Values estimated by a neural network for known or invented materials (not first-principles results).

With ML-r²SCAN+U, we obtain for Al1 Ca2 O4 in C2/c a net spin moment of 0.002 μB per atom.
With ML-r²SCAN+U, we obtain for Ba1 Cu1 F8 Sn2 in P2/m a magnon band width of 3.9 meV.
With ML-r²SCAN+rVV10, we obtain for Li4 Mn1 Te4 in Cccm an A^U of 1.05.
With ML-DFT-r2SCAN, we obtain for Ti4InO2Sb in P-6m2 a reflectance at 650 nm of 54.6 %.
With ML-r²SCAN+U, we obtain for ordered Cs<sub>1.5</sub>K<sub>1.5</sub>CoO<sub>3</sub> in P31c an energy of the next same-spin conduction band above the lowest conduction band of 0.01 eV.
Calculations on Sc2Ti2O5Se2 in I4/mmm with ML-DFT-r2SCAN yield a conduction-band polaron binding energy of 126 meV.
Calculations on Al1 Cr1 Cu2 S4 in I-42m with ML-DFT-r2SCAN yield a max. energy harvesting FoM of 0.50 GPa.
Calculations on mullite-type GdMn<sub>2</sub>O<sub>5</sub> (at 300 K) with ML-r²SCAN+U yield a median τ of heat-carrying phonons of 25.0 ps.
With ML-r²SCAN+rVV10, we obtain for OLaPt in Pmmn an ε<sub>2</sub> at 633 nm of 5.2.
With ML-DFT-r2SCAN, we obtain for Ag3 V5 Zr2 in R3m a mass density of 7.44 g/cm^3.
Calculations on Cd2 Cs1 Sb3 Sr2 in Pnma with ML-r²SCAN+rVV10 yield a mass density of 5.55 g/cm^3.
Calculations on ordered NiMg<sub>0.5</sub>Zn<sub>3.5</sub> in P-4m2 with ML-DFT-r2SCAN yield a luminous transmittance of a 10 nm thick film of 20.7 %.
Calculations on B1 Co3 Ga4 in I4/mmm with ML-DFT-r2SCAN yield an interband imaginary permittivity ε″ at 0.5 eV of 35.7.
Calculations on Er3CuSiS7 in P63 with ML-r²SCAN shifted to the HSE06 gap yield an ideal solar conversion efficiency of a 0.5 micron thick PV cell without phonon-assisted absorption of 2.1 %.
Calculations on R-3m PtCoO2(01-12) on Fd-3m Bi2Sn2O7(110) with ML-r²SCAN+rVV10 yield an interface dipole of 0.44 eV.
With ML-r²SCAN + SOC, we obtain for C<sub>2</sub>H<sub>13</sub>NO<sub>12</sub>Hf<sub>2</sub>Pu in P-1 a r2SCAN-calculated gap including spin-orbit effects of 1.93 eV.